Estimated by a model fitted to DFT

| Compound | Method | Remark | Work of separation [J/m^2] |
|---|---|---|---|
| tetragonal TaO2 (101) grown on tetragonal AgAlS2 (103) | ML-estimated r²SCAN+rVV10 | this method failed a lab check: work of separation | 1.33 |
| Bi (0001)/SrMoO4 (001) (scheelite type) interface | ML-estimated r²SCAN+rVV10 | this method failed a lab check: a work of adhesion's change between two substrates | 0.28 |
| cubic PdSb2 (100) grown on monoclinic Sc2Si2O7 (010) | ML-estimated r²SCAN+rVV10 | this method failed a lab check: work of separation | 0.55 |
| Ni (111)/Al-terminated Ti3AlC2 (0001) (312 MAX type) interface | ML-estimated r²SCAN+rVV10 | this method has passed no lab check, and failed one on pairs that react | 4.38 |
| W (111) [Im-3m] grown on cubic Fe (110) | ML-estimated r²SCAN+rVV10 | - | 4.76 |
| Pa-3 CuS2(100) on I41/amd YSi2(001) | ML-estimated r²SCAN+rVV10 | - | 1.56 |
| cubic SrHg (100) grown on cubic FeSi (100) | ML-estimated r²SCAN+rVV10 | this method failed a lab check: work of separation | 2.14 |
| cubic LaTe (100) grown on cubic FeSi (110) | ML-estimated r²SCAN+rVV10 | this method failed a lab check: work of separation | 1.97 |
| Fe (110)/Y2Si2O7 (110) (thortveitite type) interface | ML-estimated r²SCAN+rVV10 | this method failed a lab check: a work of adhesion's change between two substrates | 1.29 |
| P-3m1 CaZn2P2(10-11) on Pnma CuSbS2(001) | ML-estimated r²SCAN+rVV10 | - | 0.57 |
| Ce(001) on AlN(11−20) (wurtzite structure) | ML-estimated r²SCAN+rVV10 | this method failed its lab check | 2.17 |
| P63/mmc ZrNi3(0001) on Fd-3m LiGa(111) | ML-estimated r²SCAN+rVV10 | - | 1.84 |
| Y (0001)/Zr-terminated Zr2SnC (0001) (211 MAX type) interface | ML-estimated r²SCAN+rVV10 | this method has passed no lab check, and failed one on pairs that react | 2.67 |
| R-3 MgPSe3(0001) on P63/mmc MoSe2(0001) | ML-estimated r²SCAN+rVV10 | - | 0.26 |
| cubic NbN (100) grown on tetragonal CaHCl (001) | ML-estimated r²SCAN+rVV10 | this method failed a lab check: work of separation | 0.46 |
| P63/mcm Hf5Si3(0001) on I4/mmm In(101) | ML-estimated r²SCAN+rVV10 | - | 2.48 |
| hexagonal ThNi2 (10-11) grown on orthorhombic V3B4 (112) | ML-estimated r²SCAN+rVV10 | - | 3.75 |
| hexagonal Tm (10-11) grown on cubic HfN (100) | ML-estimated r²SCAN+rVV10 | - | 2.49 |
| tetragonal TaTe4 (110) grown on cubic Pt (100) | ML-estimated r²SCAN+rVV10 | - | 2.08 |
| cubic Ni3Si (111) grown on hexagonal LiNbO2 (0001) | ML-estimated r²SCAN+rVV10 | this method failed a lab check: work of separation | 1.1 |
| Fm-3m Au(110) on R-3m CaCN2(11-20) | ML-estimated r²SCAN+rVV10 | this method failed a lab check: work of separation | 0.84 |
| Pm-3m FeNi3(100) on I4mm BaSrTi2O6(110) [perovskite (100)] | ML-estimated r²SCAN+rVV10 | this method failed a lab check: work of separation | 2.36 |
| Sn (100)/RuO2 (101) (rutile type) interface | ML-estimated r²SCAN+rVV10 | this method has passed no lab check, and failed one on pairs that react | 1.47 |
| Nb (110)/SnO2 (110) (rutile type) interface | ML-estimated r²SCAN+rVV10 | this method failed a lab check: a work of adhesion's change between two substrates | 3.01 |